Properties predicted by machine learning for materials that may not exist (not calculations).

ML-r²SCAN gives Ti8ON (space group No. 123) an electronic DOS g(EF) of 0.68 per eV per atom.
ML-r²SCAN gives RhNb3Se6 (space group No. 182) an interband ε2 at 2 eV of 10.5.